Estimates, from a fitted model

# ML-estimated thermal conductivity λ [W/(cm K)]; ML-estimated bulk modulus [GPa]; ML-estimated atomic volume [Å³/atom]; ML-estimated polycrystalline Young's modulus [GPa]
LaTiNS2: 0.0174 94 17.99 127
ZnSiSb2: 0.128 59 27.0 83
EuS3: 0.0249 46.3 21.8 61
RbFe2O2: 0.0282 55 15.93 72
Eu0.87Ba0.13O: 0.0179 100 17.53 127
ZnSbS: 0.0274 44.3 23.4 65
Fe2IrF: 0.160 170 12.43 167
Yb2Nd2Lu2Si6O21: 0.0375 146 12.81 181
HgBr1.6F0.4: 0.00426 20.4 28.8 19.6
Cd3Ge2Te6: 0.0087 31.3 30.8 35.3
GdBSe3 [Pna21]: 0.0149 54 22.5 60
ScTa2PO5: 0.0292 171 12.71 197
CuCr1.66Sn0.34S4 [Fd-3m]: 0.0176 91 17.58 92
Hf3Ni4Sb4: 0.0489 117 19.41 155
NbAg3Se0.37S3.63: 0.0067 28.1 24.8 31.7
Ta2Hg3Se8: 0.0060 31.0 25.8 39.6
Cu0.75Li0.04Ag0.16InTe2: 0.0172 40.1 30.2 46.5
SrFePO: 0.0420 82 16.92 117
LiH2I3O9: 0.0092 31.0 12.91 43.8
H6C5Se5Br2: 0.0192 10.3 17.00 13.7
Cr0.7P0.3OCl: 0.0493 25.4 17.64 52
Ce3Zn2Se8: 0.0136 59 25.2 69
Pb0.8Ba0.2F2: 0.0080 55 17.36 59
Tm0.96Se0.02Te0.98: 0.103 66 27.9 63
MgZn2Cd2Te5: 0.0175 42.7 31.1 44.3
Gd9Sn2: 0.0500 46.1 30.5 66
K2ZnI4: 0.0059 10.8 41.5 13.2
Cu3NbS3.96Se0.04 [P-43m]: 0.0392 43.9 20.3 62
Cs3Bi2Br6Cl3: 0.00220 13.3 36.9 18.5
Cd0.8Be0.2Te: 0.0176 45.4 30.9 44.6
Li2NbF7: 0.0186 32.7 11.53 63
Mg2Ge0.1Si0.9: 0.0471 55 21.4 107